Estimates, from a fitted model

# ML-estimated Debye temperature [K]; ML-estimated enthalpy of formation ΔH_f [eV per atom]; ML-estimated thermal conductivity [W/(m K)]
Na2BaGe is 210, -0.36, 0.92
EuIn2Ir is 190, -0.56, 13.2
HfSiRh is 340, -1.1, 9.9
SnTePt is 260, -0.59, 4.07
BaCe2P2 is 240, -1.4, 3.19
ErPd3Mg is 260, -0.8, 40.2
LiNiGe is 330, -0.39, 28.6
Cmmm VBi3S is 130, -0.29, 1.05
Nb1.1Ru0.9 is 360, -0.23, 14.2
K0.8NdIn0.2Te4 is 170, -1.0, 0.85
YPt2Sn is 240, -1.0, 19.0
Hf5P7Pt9 is 250, -1.0, 4.06
W3B is 430, -0.18, 30.0
GaPPd2 is 250, -0.60, 14.2
EuSiRh2 is 250, -0.9, 16.6
monoclinic BaAl2Bi2 (P2_1/m) is 180, -0.46, 2.55